Estimates, from a fitted model

# ML-estimated room-temperature thermal conductivity [W/mK]; ML-estimated bulk modulus K [GPa]; ML-estimated heat of formation [eV/atom]
SnMn2P12 (C2/c, No. 15) | 5.9, 88, -0.24
Hf0.2Ti0.8GeO4 | 3.59, 209, -2.65
OSr3Ti | 1.12, 37.6, -1.16
Tl18Sb4Te13Se2 | 0.338, 25.0, -0.27
Cu3NbS2.89Se1.11 | 2.94, 43.7, -0.68
Hf10P4SbSi4 | 9.4, 154, -1.09
FeMgO2 | 8.0, 153, -2.29
Ho6PbS11 | 1.06, 78, -2.04